Surrogate-model predictions

surrogate r2SCAN+rVV10 predicts that I41/amd YSi2(101) on P-3m1 Ni2In3(0001) has a work of separation W<sub>sep</sub> of 2.19 J/m^2.
surrogate r2SCAN+rVV10 gives orthorhombic HfSi(210) grown on TaN(10-10) (P-62m) a work of separation W<sub>sep</sub> of 3.43 J/m^2.